At the ML-r2SCAN level, Sc11Ga4Al9 (space group Cmmm, #65) shows a predicted bandgap of 0.00 eV.
At the ML-r2SCAN+U and PBEsol+U level, Ra2SrMoO6 (space group C2/m, #12) shows a static dielectric constant κ of 30.6.
At the ML-r2SCAN+rVV10 with HSE06 band edges level, MgGa2O4(001) with a Ta(110) overlayer shows an n-SBH of 0.85 eV.
According to ML-r2SCAN0, Y4Zr3O12 (space group P-1) has a static dielectric constant κ of 16.3.
At the ML-HSE06 level, Sr2GdCu2TaO8 (space group I4/mcm) shows a clamped-ion dielectric permittivity ε(∞) of 4.61.
According to ML-r2SCAN, a neutral vacant Si site in Be2SiO4 (space group P-42m, #111) (in the silicon-rich limit) has a defect formation enthalpy ΔH_f of 14.77 eV.
According to ML-r2SCAN, SrHf2MgIn4Te12 (space group I4/mmm, #139) (remark: without LO-TO splitting) has a highest phonon wavenumber at q = 0 (without LO–TO splitting) of 221 cm⁻¹.
According to ML-r2SCAN, a (100)-oriented surface of TaCr7Sb2Ru2 (space group Imm2, #44) has a surface energy of 1.77 J/m².
At the ML-r2SCAN level, a TaSi3 gate on a-ZrO2 (remark: a learned potential made the glass) shows a W_sep (unrelaxed) of 1.80 J/m².
At the ML-r2SCAN+rVV10 level, SnB6Se8 (space group P4_2/nmc, #137) (temperature: 300) shows a directionally averaged lattice thermal conductivity κ_l at 300 K for a monoisotopic composition (Peierls–Boltzmann equation, r2SCAN) of 4.3 W/(m·K).
According to ML-HSE06, Sm on the Ag site in wurtz-stannite Ag2CdGeS4 (remark: further charges may be stable; 4f levels left out) has an ε(+/0) − E_v of 1.50 eV.
According to ML-r2SCAN+U, BiGaO4 (space group I41md) (remark: without LO-TO splitting) has a highest phonon wavenumber at q = 0 (without LO–TO splitting) of 716 cm⁻¹.
According to ML-r2SCAN, a Pd3Ta gate on a-HfSiO4 (remark: a learned potential made the glass; this method failed a lab check) has a gate electrode EWF of 4.57 eV.
At the ML-r2SCAN level, EuSCdN2 (space group P3m1) shows a heat of formation of -0.74 eV atom⁻¹.
According to ML-r2SCAN+D3, amorphous Ge10As29Ga54Se7 (remark: a learned potential made the glass) has an energy of formation (E_form) of -0.35 eV atom⁻¹.
According to ML-r2SCAN, Hf4In8NiPd3 (space group C2/m, #12) has a predicted bandgap of 0.00 eV.
At the ML-r2SCAN+rVV10 level, orthorhombic Cr3C2(001) on a trigonal ZrS2(0001) substrate (remark: this method failed a lab check) shows an interface separation energy of 1.87 J/m².
At the ML-r2SCAN level, LiScO2 (space group Pbcn) shows an electronic contribution to the dielectric constant from r2SCAN of 3.84.
At the ML-r2SCAN level, palladium dissolved at low concentration in β-W shows an impurity solution energy relative to its pure element of 0.66 eV.
At the ML-r2SCAN+rVV10 with HSE06 band edges level, Fm-3m Li2Se(111) on R-3m Bi2GeTe4(0001) shows a ΔE_v (Li2Se relative to Bi2GeTe4) of -0.01 eV.
At the ML-r2SCAN level, a largely disordered LuMo gate on a-HfO2 (remark: a learned potential made the glass; this method failed a lab check) shows a gate electrode EWF of 3.43 eV.
According to ML-r2SCAN+rVV10, non-crystalline B-H-C (26 at.% H and 24 at.% C, balance B, ρ = 2.208 g/cm³) (remark: a learned potential made the glass) has an elastic modulus of 268 GPa.
According to ML-r2SCAN+rVV10, NbP4I in bilayer form (remark: this method failed a lab check) has a separation work of 0.317 J/m².
At the ML-r2SCAN level, SrCu5Al7 (space group Imm2, #44) shows an incompressibility of 104 GPa.